{"compound": "GaAs/ZnSe0.75Te0.25 on Ge(110)", "method": "ML-HSE06 + SOC", "remark": "this method failed a lab check", "hole barrier from the first layer into the second [eV]": 0.5}
{"compound": "In0.75Al0.25As/AlAs0.1875Sb0.8125 on InAs0.75Sb0.25(001)", "method": "ML-HSE06 + SOC", "remark": "this method failed a lab check", "hole barrier from the first layer into the second [eV]": -0.1}
{"compound": "Cd0.625Mg0.375Te–Cd0.125Mg0.875Te heterointerface (substrate: CdS0.0625Te0.9375(001))", "method": "ML-HSE06 + SOC", "remark": "this method failed a lab check", "hole barrier from the first layer into the second [eV]": 0.3}
{"compound": "Zn0.25Cd0.75Se–In0.5625Al0.4375As heterointerface (substrate: InAs(001))", "method": "ML-HSE06 + SOC", "remark": "this method failed a lab check", "hole barrier from the first layer into the second [eV]": -0.7}
{"compound": "AlAs0.5P0.5/Zn0.3125Cd0.6875S on GaAs(001)", "method": "ML-HSE06 + SOC", "remark": "this method failed a lab check", "hole barrier from the first layer into the second [eV]": 0.9}
{"compound": "Zn0.1875Cd0.8125Se–In0.8125Ga0.1875P heterointerface (substrate: Zn0.625Cd0.375Se(001))", "method": "ML-HSE06 + SOC", "remark": "this method failed a lab check", "hole barrier from the first layer into the second [eV]": -0.3}
{"compound": "indium arsenide–In0.5Al0.4375Ga0.0625As heterointerface (substrate: InP(110))", "method": "ML-HSE06 + SOC", "remark": "this method failed a lab check", "hole barrier from the first layer into the second [eV]": 0.4}
{"compound": "Al0.1875Ga0.8125As/GaAs0.875P0.125 on GaAs(001)", "method": "ML-HSE06 + SOC", "remark": "this method failed a lab check", "hole barrier from the first layer into the second [eV]": -0.1}
{"compound": "indium antimonide–In0.0625Al0.9375As0.0625P0.1875Sb0.75 heterointerface (substrate: AlSb(001))", "method": "ML-HSE06 + SOC", "remark": "this method failed a lab check", "hole barrier from the first layer into the second [eV]": 0.7}
{"compound": "Zn0.3125Cd0.6875S/Cd0.0625Mg0.9375S0.6875Se0.3125 on AlP(001)", "method": "ML-HSE06 + SOC", "remark": "this method failed a lab check", "hole barrier from the first layer into the second [eV]": 0.4}
{"compound": "GaAs0.5Sb0.5/In0.25Al0.75As0.5Sb0.5 on InP(110)", "method": "ML-HSE06 + SOC", "remark": "this method failed a lab check", "hole barrier from the first layer into the second [eV]": 0.2}
{"compound": "In0.75Al0.25As–GaAs0.375Sb0.625 heterointerface (substrate: InAs(001))", "method": "ML-HSE06 + SOC", "remark": "this method failed a lab check", "hole barrier from the first layer into the second [eV]": -0.6}
{"compound": "In0.125Ga0.875As0.1875Sb0.8125–MgSe0.4375Te0.5625 heterointerface (substrate: InP(001))", "method": "ML-HSE06 + SOC", "remark": "this method failed a lab check", "hole barrier from the first layer into the second [eV]": 1.6}
{"compound": "aluminum arsenide–In0.5625Ga0.4375As heterointerface (substrate: GaAs(001))", "method": "ML-HSE06 + SOC", "remark": "this method failed a lab check", "hole barrier from the first layer into the second [eV]": -0.8}
{"compound": "In0.0625Al0.6875Ga0.25N–Al0.8125Ga0.1875N heterointerface (substrate: Al0.1875Ga0.8125N(10−10))", "method": "ML-HSE06 + SOC", "remark": "this method failed a lab check", "hole barrier from the first layer into the second [eV]": 0.1}
{"compound": "GaAs0.9375P0.0625–Al0.4375Ga0.5625As heterointerface (substrate: GaP(001))", "method": "ML-HSE06 + SOC", "remark": "this method failed a lab check", "hole barrier from the first layer into the second [eV]": 0.2}
{"compound": "In0.1875Al0.375Ga0.4375As–InAs0.0625P0.9375 heterointerface (substrate: InP(001))", "method": "ML-HSE06 + SOC", "remark": "this method failed a lab check", "hole barrier from the first layer into the second [eV]": 0.3}
{"compound": "Al0.8125Ga0.1875As–zinc selenide heterointerface (substrate: ZnSe0.8125Te0.1875(001))", "method": "ML-HSE06 + SOC", "remark": "this method failed a lab check", "hole barrier from the first layer into the second [eV]": 0.5}
{"compound": "Zn0.5Cd0.5S–zinc selenide heterointerface (substrate: GaAs(110))", "method": "ML-HSE06 + SOC", "remark": "this method failed a lab check", "hole barrier from the first layer into the second [eV]": -0.6}
{"compound": "Al0.125Ga0.875Sb/Zn0.9375Mg0.0625Se0.4375Te0.5625 on In0.125Al0.875Sb(001)", "method": "ML-HSE06 + SOC", "remark": "this method failed a lab check", "hole barrier from the first layer into the second [eV]": 0.8}
{"compound": "AlAs0.1875P0.8125/In0.5Al0.5P on GaP(001)", "method": "ML-HSE06 + SOC", "remark": "this method failed a lab check", "hole barrier from the first layer into the second [eV]": -0.3}
{"compound": "AlAs0.0625Sb0.9375/In0.75Ga0.25As on InP(001)", "method": "ML-HSE06 + SOC", "remark": "this method failed a lab check", "hole barrier from the first layer into the second [eV]": 0.3}
{"compound": "Hg0.3125Zn0.6875Se–CdS0.625Se0.375 heterointerface (substrate: InSb(001))", "method": "ML-HSE06 + SOC", "remark": "this method failed a lab check", "hole barrier from the first layer into the second [eV]": 0.5}
{"compound": "Al0.5Ga0.5As–Al0.1875Ga0.8125As heterointerface (substrate: GaAs0.8125P0.1875(001))", "method": "ML-HSE06 + SOC", "remark": "this method failed a lab check", "hole barrier from the first layer into the second [eV]": -0.2}
{"compound": "magnesium telluride–Hg0.375Zn0.625S0.25Te0.75 heterointerface (substrate: CdTe(001))", "method": "ML-HSE06 + SOC", "remark": "this method failed a lab check", "hole barrier from the first layer into the second [eV]": -0.9}
{"compound": "MgS0.4375Se0.4375Te0.125–In0.125Al0.375Ga0.5As heterointerface (substrate: ZnS(110))", "method": "ML-HSE06 + SOC", "remark": "this method failed a lab check", "hole barrier from the first layer into the second [eV]": -1.4}
{"compound": "In0.5Ga0.5P–AlAs0.625P0.375 heterointerface (substrate: GaAs(001))", "method": "ML-HSE06 + SOC", "remark": "this method failed a lab check", "hole barrier from the first layer into the second [eV]": 0.2}
{"compound": "In0.625Al0.375As0.3125P0.6875/Al0.25Ga0.75P0.5Sb0.5 on GaAs(001)", "method": "ML-HSE06 + SOC", "remark": "this method failed a lab check", "hole barrier from the first layer into the second [eV]": -0.7}
{"compound": "Al0.5625Ga0.4375Sb–In0.625Al0.375As0.5Sb0.5 heterointerface (substrate: GaSb(110))", "method": "ML-HSE06 + SOC", "remark": "this method failed a lab check", "hole barrier from the first layer into the second [eV]": 0.2}
{"compound": "In0.0625Al0.9375As–GaAs0.8125P0.1875 heterointerface (substrate: GaAs(001))", "method": "ML-HSE06 + SOC", "remark": "this method failed a lab check", "hole barrier from the first layer into the second [eV]": -0.4}
{"compound": "Al0.8125Ga0.1875Sb–Zn0.375Cd0.625Se heterointerface (substrate: GaSb(001))", "method": "ML-HSE06 + SOC", "remark": "this method failed a lab check", "hole barrier from the first layer into the second [eV]": 1.1}
{"compound": "Cd0.9375Mg0.0625S–indium arsenide heterointerface (substrate: AlSb(001))", "method": "ML-HSE06 + SOC", "remark": "this method failed a lab check", "hole barrier from the first layer into the second [eV]": -1.2}